Surrogate-model predictions

Within surrogate HSE06 hybrid DFT, Ba on the Hf site paired with Re on the Hf site in monoclinic hafnium oxide in P2₁/c, #14 (remark: shallow levels aren't counted) is found to have a transition level above valence band (+2/+1) of 0.72 eV.
Interstitial Cr (Crᵢ) diffusion in zinc oxide (q=0) was studied in estimated r2SCAN meta-GGA, where its migration barrier equals 0.93 eV.
Ag on the B site paired with O on the As site in cubic boron arsenide in F-43m, #216 was studied in ML-HSE06 hybrid DFT, where its binding energy (positive if they attract) (Fermi level at the valence band's top) equals 1.71 eV.
Vacancy-mediated Y diffusion on the Si sublattice in silicon carbide in P6₃mc, #186 (4H, q=+3) was studied in ML-estimated HSE06 hybrid DFT, where its migration barrier equals 5.34 eV.
Within ML-estimated r2SCAN meta-GGA, interstitial Ru (Ruᵢ) diffusion in germanium (q=+1) is found to have a migration barrier of 0.64 eV.
Within surrogate HSE06 hybrid DFT, Li on the Sn site paired with an interstitial Mn atom in tetragonal tin monoxide (remark: shallow levels aren't counted) is found to have a transition level above valence band (+2/+1) of 0.55 eV.
Within estimated HSE06 hybrid DFT, K on Ca's site next to interstitial O in CaF2 in Fm-3m is found to have a binding energy (positive if they attract) (K_Ca(-1) + O_i(0) → K_Ca–O_i(-1)) of 0.61 eV.
Within ML-r2SCAN meta-GGA, Re migration by the interstitial mechanism in InP in F-43m (zinc-blende, charge 0) is found to have a migration barrier of 1.02 eV.
Ti on the Si site paired with Y on the Si site in sinoite (disilicon dinitride oxide) was studied in surrogate HSE06 hybrid DFT (remark: shallow levels aren't counted), where its transition level below conduction band (-2/-3) equals 0.09 eV.
Within ML-estimated HSE06 hybrid DFT, Al on the Ga site paired with N on the As site in CuAu-I ordered InGaAs₂ (atomically ordered alloy) is found to have a binding energy (positive if they attract) (Al_Ga(0) + N_As(0) → Al_Ga–N_As(0)) of 0.3 eV.
Within estimated HSE06 hybrid DFT, C on the O site paired with Na on the Ti site in anatase (titanium dioxide) is found to have a binding energy (positive if they attract) (C_O(+1) + Na_Ti(-3) → C_O–Na_Ti(-2)) of 0.62 eV.
Within ML-predicted r2SCAN meta-GGA, interstitial W (Wᵢ) diffusion in zirconia in P2₁/c, #14 (monoclinic, q=+4) is found to have a migration barrier of 2.48 eV.
Within estimated r2SCAN meta-GGA, Cr migration by the interstitial mechanism in GaN in P63mc (wurtzite, charge +4) is found to have a migration barrier of 1.73 eV.
Within estimated HSE06 hybrid DFT, Fe on Al's site next to S on N's site in wurtzite AlN in P63mc is found to have a binding energy (positive if they attract) (Fe_Al(0) + S_N(+1) → Fe_Al–S_N(+1)) of 0.25 eV.
N on Si's site next to S on Si's site in zinc-blende SiGe in F-43m (an ordered alloy) was studied in ML-predicted HSE06 hybrid DFT, where its binding energy (positive if they attract) (N_Si(0) + S_Si(+1) → N_Si–S_Si(+1)) equals 0.99 eV.
Fe on the Cu site paired with Mo on the Cu site in cuprite (cuprous oxide) was studied in surrogate HSE06 hybrid DFT, where its binding energy (positive if they attract) (between neutral defects) equals 0.31 eV.
Ga on Si's site next to interstitial N in ZrSiO4 in I41/amd was studied in surrogate HSE06 hybrid DFT (remark: shallow levels aren't counted), where its transition level above valence band (-1/-2) equals 3.63 eV.
Within surrogate HSE06 hybrid DFT, C on O's site next to Si on Hf's site in HfSiO4 in I41/amd is found to have a binding energy (positive if they attract) (C_O(+2) + Si_Hf(0) → C_O–Si_Hf(+2)) of 3.33 eV.
Within ML-estimated HSE06 hybrid DFT, Lu on the Zr site paired with Ti on the Hf site in HZO in Pc, #7 (atomically ordered alloy) is found to have a binding energy (positive if they attract) (Fermi level at mid-gap) of 0.12 eV.
Zr on the Ga site paired with the P vacancy in gallium phosphide was studied in estimated HSE06 hybrid DFT, where its binding energy (positive if they attract) (Zr_Ga(+1) + v_P(-1) → Zr_Ga–v_P(0)) equals 1.32 eV.
Within estimated r2SCAN meta-GGA, vacancy-mediated Re diffusion on the Sc sublattice in scandium oxide in Ia-3, #206 (bixbyite, q=+1) is found to have a migration barrier of 3.06 eV.
Within estimated HSE06 hybrid DFT, Ag on the B site paired with Si on the N site in zinc-blende boron nitride is found to have a binding energy (positive if they attract) (Ag_B(-2) + Si_N(-1) → Ag_B–Si_N(-3)) of -1.11 eV.
Within estimated HSE06 hybrid DFT, a Mg substitutional paired with a Ti substitutional in carbon in Fd-3m, #227 is found to have a binding energy (positive if they attract) (between neutral defects) of 4.54 eV.
Within ML-predicted HSE06 hybrid DFT, Sn on Si's site next to Sn on Si's site in α-quartz SiO2 in P3221 is found to have a binding energy (positive if they attract) (Sn_Si(0) + Sn_Si(0) + h⁺ → Sn_Si–Sn_Si(+1)) of -0.09 eV.
Within estimated HSE06 hybrid DFT, Sb on the Al site paired with an interstitial K atom in aluminum arsenide is found to have a binding energy (positive if they attract) (Sb_Al(0) + K_i(+1) + e⁻ → Sb_Al–K_i(0)) of 0.34 eV.
Within ML-r2SCAN meta-GGA, vacancy-mediated C diffusion on the O sublattice in germanium dioxide in P4₂/mnm, #136 (rutile, q=0) is found to have a migration barrier of 2.8 eV.
Within estimated HSE06 hybrid DFT, an interstitial Cl atom paired with an interstitial H atom in alpha-alumina in R-3c, #167 is found to have a binding energy (positive if they attract) (Cl_i(0) + H_i(+1) → Cl_i–H_i(+1)) of 0.66 eV.
Interstitial Nb (Nbᵢ) diffusion in gallium oxide in C2/m, #12 (β-phase, q=+3) was studied in ML-estimated HSE06 hybrid DFT, where its migration barrier equals 1.38 eV.
Vacancy-mediated Fe diffusion on the In sublattice in indium oxide in Ia-3, #206 (bixbyite, q=-2) was studied in ML-estimated r2SCAN meta-GGA, where its migration barrier equals 2.13 eV.
Within ML-HSE06 hybrid DFT, Al on the Sr site paired with Mg on the Sr site in antiferrodistortive strontium titanate is found to have a binding energy (positive if they attract) (Al_Sr(+1) + Mg_Sr(0) → Al_Sr–Mg_Sr(+1)) of 0 eV.
Si migration by the vacancy mechanism in GaSb in F-43m (zinc-blende, on Ga's site, paired with a vacancy of Ga, charge -1) was studied in ML-predicted HSE06 hybrid DFT, where its migration barrier equals 1.81 eV.
Al on the Zn site paired with Ba on the Zn site in cubic zinc sulfide was studied in estimated HSE06 hybrid DFT, where its binding energy (positive if they attract) (Fermi level at the valence band's top) equals 0.15 eV.